These calculated values have been blurred a little, so none is exact

approximate HSE06 predicts that F on O's site next to interstitial O in alpha-Al2O3 (remark: the host may rearrange around F_O–O_i(+1); F_O–O_i(-1) has rearranged away from the named sites) has a +1/-1 level, VBM-referenced of 2.5 eV.
approximate HSE06 gives mobile interstitial Ti, q = +2 in ZrO2 (monoclinic) (remark: If the spin changes on the way, to 2 unpaired electrons, the barrier in HSE06 could be as low as 2.35 eV) a migration enthalpy (along [1 0 1]) of 2.55 eV.
approximate HSE06 gives the Sc-on-Hf substitution as a nearest neighbour of one N atom in place of a host O atom in monoclinic HfO2 (remark: N_O–Sc_Hf(+3) has rearranged away from the named sites) a transition level above valence band (+3/+2) of 0.93 eV.